Estimates from a network trained on simulations for possibly hypothetical materials.

Calculations on a BeO (10-10)/Au (100) junction with ML-r²SCAN+rVV10 (remark: this method failed a lab check) yield a work of separation of 0.7 J/m². With ML-r²SCAN+rVV10, we obtain for P-4m2 AlGaAs2(100) [zincblende (110)] on P2/c YTaO4(001) (remark: this method failed a lab check) a work of separation of 1.0 J/m². With ML-r²SCAN+rVV10, we obtain for an YRh2 (100)/AlAs (110) junction (remark: this method failed a lab check) a work of separation of 2.3 J/m². With ML-r²SCAN+rVV10, we obtain for a Zn (0001)/YAl2 (0001) [P6/mmm] junction, lattice match 3 (remark: this method failed a lab check) a work of separation of 2.3 J/m².